# Predictions of a model fitted to DFT for materials that may not exist (not calculations)

At the ML-r2SCAN level, Al alloyed with Sn (T = 550 K) shows a free energy of grain boundary segregation of -0.67 eV.